Approximate values from a learned model for known or invented materials.

[ML-DFT (r2SCAN)] PbNb–a-Al2O3 interface (remark: a learned potential made the glass; this method failed a lab check): effective work function of the metal on the dielectric = 4.3 eV